Formula, Symmetry, Method, Predicted E_g^dir [eV]
Ga1 Na1 S1 Se1, P-3m1, ML-HSE06, 1.84
Au1 S3 Sn1 Y1, Pnma, ML-r²SCAN, 1.10
C21H15BrN2P, P-1, ML-r²SCAN+rVV10, 2.21
RbSnScS3, Immm, ML-HSE06, 2.00
Ac1 O12 Sb5, R-3m, ML-HSE06, 4.94
Ag1 Ga2 S1 Te3 Zn1, P-1, ML-r²SCAN, 1.13
SrZr2TeO8, Cmmm, ML-HSE06, 4.00
Ge2 In6 O9 Pt1, Fm-3m, ML-r²SCAN, 2.05
I1 Lu1 O6 Zn1, P-31c, ML-HSE06, 3.95
N2 Zn1 Zr1, Pnma, ML-r²SCAN, 2.12
Br1 Li1 O3, Pbca, ML-r²SCAN, 5.27
RbMgSbCl6, P312, ML-HSE06, 4.48
Li2NiGe(PO4)2, C2/m, ML-r²SCAN+U, 3.40
As3 Br2 Ru1, Pnnm, ML-r²SCAN+rVV10, 1.08
Al2 O10 Rb2 Si3, Fdd2, ML-HSE06, 6.52
Li2ZnZrO4, Pnma, ML-r²SCAN, 3.99